Machine-learning estimates for real and hypothetical materials (not calculations):

Q: What does ML-r²SCAN+rVV10 give for a-Ag3Ge10Si19Te68 (remark: a learned potential made the glass)?
A: The Young's modulus is 21 GPa.

Q: What does ML-r²SCAN+rVV10 give for a-Ge19Sb39Se42 (remark: a learned potential made the glass)?
A: The Young's modulus is 26 GPa.

Q: What does ML-r²SCAN+rVV10 give for a-(SnO2)0.622(ZrO2)0.342(Ga2O3)0.036 (remark: a learned potential made the glass)?
A: The Young's modulus is 130 GPa.

Q: What does ML-r²SCAN+rVV10 give for a-Hf0.57Al0.43O1.066N0.479 (remark: a learned potential made the glass)?
A: The Young's modulus is 166 GPa.

Task: estimate the ML-r²SCAN result for amorphous Fe77B16Zr7 (remark: a learned potential made the glass; the modulus is about 15% above a fully relaxed glass's).
Answer: Young's modulus 153 GPa

Q: What does ML-r²SCAN+rVV10 give for a-Si30B28C21N21 (at.%, ρ = 2.934 g/cm³) (remark: a learned potential made the glass)?
A: The Young's modulus is 308 GPa.

Task: estimate the ML-r²SCAN result for amorphous Co58Zr19C12Fe11 (remark: a learned potential made the glass; the modulus is about 15% above a fully relaxed glass's).
Answer: Young's modulus 141 GPa

Task: estimate the ML-r²SCAN+rVV10 result for amorphous Ge6Se87Hf7 (remark: a learned potential made the glass).
Answer: Young's modulus 14 GPa

Task: estimate the ML-r²SCAN+rVV10 result for amorphous In66Zn26Ga8 oxide (remark: a learned potential made the glass).
Answer: Young's modulus 106 GPa

Task: estimate the ML-r²SCAN+rVV10 result for a-Hf56Fe11N33 (ρ = 2.785 g/cm³) (remark: a learned potential made the glass).
Answer: Young's modulus 212 GPa

Task: estimate the ML-r²SCAN+rVV10 result for a-Nb15Sb12O73 (remark: a learned potential made the glass).
Answer: Young's modulus 71 GPa

Q: What does ML-r²SCAN+rVV10 give for a-(Al2O3)0.331(HfO2)0.462(Nb2O5)0.208 (remark: a learned potential made the glass)?
A: The Young's modulus is 128 GPa.

Q: What does ML-r²SCAN give for amorphous Fe63W11B26 alloy (remark: a learned potential made the glass; the modulus is about 15% above a fully relaxed glass's)?
A: The Young's modulus is 198 GPa.

Q: What does ML-r²SCAN give for amorphous Nb75Mg13Zr12 alloy (remark: a learned potential made the glass; the modulus is about 15% above a fully relaxed glass's)?
A: The Young's modulus is 87 GPa.

Q: What does ML-r²SCAN+rVV10 give for a-Ni92La5N3 (ρ = 3.338 g/cm³) (remark: a learned potential made the glass)?
A: The Young's modulus is 270 GPa.

Q: What does ML-r²SCAN+rVV10 give for amorphous Ta78Hf12Pt10 oxide (remark: a learned potential made the glass)?
A: The Young's modulus is 95 GPa.